Approximate values: calculated results with some random noise added.

The approximate r²SCAN+rVV10 data give the interface separation energy for rock-salt LiI(100) grown on rhombohedral RbLaSe2(10-11) as about 0.6 J/m².
In the approximate r²SCAN+rVV10 description of fcc Ag(111) grown on L12 ThRh3(111), the interface separation energy is about 2.79 J/m².
With the approximate r²SCAN+rVV10 functional, the interface separation energy for α-Ti2Se(010) grown on CaFe2O4-type SrY2O4(100) (remark: this method failed a lab check: work of separation) works out to 1.32 J/m².
The value we adopt for the approximate r²SCAN+rVV10 work of interfacial separation per unit area of Zn(0001)/Li2O(111) (antifluorite structure) (remark: this method failed a lab check: a work of adhesion's change between two substrates) is about 0.6 J/m².
Density functional theory with approximate r²SCAN+rVV10 puts the interface separation energy for C15 NdPt2(110) grown on tetragonal Ca4As2O(001) (remark: this method failed a lab check: work of separation) at about 1.8 J/m².
Approximate r²SCAN+rVV10 puts the interface separation energy for C15 YNi2(111) grown on tetragonal SrGa4(112) at about 3.15 J/m².
The approximate r²SCAN+rVV10 number for the interface separation energy of η′-Cu6Sn5(100) grown on tetragonal RuIn3(101) (remark: this method failed a lab check: work of separation) is 1.69 J/m².
Entry for orthorhombic Sr3Sn2O7(100) grown on orthorhombic BaZnOS(010): approximate r²SCAN+rVV10 interface separation energy = 0.5 J/m².
Note that the approximate r²SCAN+rVV10 work of interfacial separation per unit area for Sn(100)/Ti-terminated Ti3SiC2(0001) (312 MAX structure) is 3.23 J/m².
Within approximate r²SCAN+rVV10, the interface separation energy for zircon-type GdVO4(110) grown on hexagonal GaN(10-10) comes to 1.0 J/m².
Modelling hexagonal Hf(10-10) grown on monoclinic MgWO4(010) (remark: this method failed a lab check: work of separation) with approximate r²SCAN+rVV10, one finds that the interface separation energy is 1.55 J/m².
The entry for tetragonal Ni3P(110) grown on tetragonal HfH2(101) records the approximate r²SCAN+rVV10 interface separation energy as about 2.88 J/m².
For cubic GaAs(100) grown on tetragonal Ba3In2O6(001), the interface separation energy expected from approximate r²SCAN+rVV10 is about 1.00 J/m².
The value we adopt for the approximate r²SCAN+rVV10 interface separation energy of hexagonal PtSb(10-10) grown on rhombohedral AlF3(11-20) (remark: this method failed a lab check: work of separation) is 0.7 J/m².
